{"compound": "calcium titanium trioxide", "space_group": "R-3, #148", "system": "(0001) surface plane", "method": "ML-DFT (r2SCAN)", "ionization potential [eV]": 4.0}